Estimates, from a fitted model

For each compound: ML-estimated elastic constant C12 [gigapascals]; ML-estimated bulk modulus [GPa]; ML-estimated formation enthalpy [eV/at.]; ML-estimated thermal conductivity k [W/mK]; ML-estimated linear thermal expansion coefficient [10⁻⁶/K]
AgCeCs2Br6 = 11.7, 19.5, -1.89, 0.434, 25.2